Surrogate-model predictions

crystal, theory, interfacial work of separation [J/m2]
ThRh₃(111) on NiSi₂(111), ML-predicted r²SCAN+rVV10, 3.64